Nb3CuSi6Ni2 in P2/m by ML-DFT (r2SCAN) -> resistivity times mean free path 31.0 ×10⁻¹⁶ Ω m²